Surrogate-model predictions

4H-SiC (P63mc), Ag on Si's site next to Be on Si's site; ML-predicted HSE (remark: shallow levels aren't counted); (−4/−3) level relative to the valence band maximum 2.5 eV